Predictions of a model fitted to DFT for known or invented materials.

Q: What does ML-DFT-r2SCAN give for a (114)-oriented surface of Pt2Pd2Co (I4/mmm)?
A: The surface energy is 1.7 J/m².

Q: What does ML-DFT-r2SCAN give for a (110)-oriented surface of LiGe2 (Fd-3m)?
A: The surface energy is 0.6 J/m².

Q: What does ML-DFT-r2SCAN give for a (10-14)-oriented surface of Nb2Ta7Hf3Si2C3 (R3m)?
A: The surface energy is 2.7 J/m².

Task: estimate the ML-DFT-r2SCAN result for a (111)-oriented surface of AlMo3 (Pm-3n).
Answer: surface energy 3.3 J/m²

Task: estimate the ML-DFT-r2SCAN result for a (110)-oriented surface of VTi4Ge3 (I4/mcm).
Answer: surface energy 2.0 J/m²

Task: estimate the ML-DFT-r2SCAN result for a (012)-oriented surface of CoNiS4 (P2_1/c).
Answer: surface energy 0.6 J/m²

Q: What does ML-DFT-r2SCAN give for a (11-2)-oriented surface of Rh3RuTm2 (Cm)?
A: The surface energy is 1.9 J/m².

Task: estimate the ML-DFT-r2SCAN result for a (0001)-oriented surface of InAg4P10 (R3m).
Answer: surface energy 0.5 J/m²